# Properties predicted by machine learning for known or invented materials (not calculations)

## BrGaO3Se (space group P21/c)
ML-r²SCAN+rVV10 shifted to the HSE06 gap results
predicted absorption onset relative to the band gap: 0.174 eV

## BCNi6V2 (space group Pmmn)
ML-r²SCAN results
volumetric mass density: 7.90 g/cm3

## Al2NiS8Si2 (space group P-3c1)
ML-r²SCAN results
predicted volume deformation potential of the band gap a_V: 0.97 eV

## RuSeS (space group Fdd2)
ML-r²SCAN shifted to the HSE06 gap results
589 nm birefringence: 0.49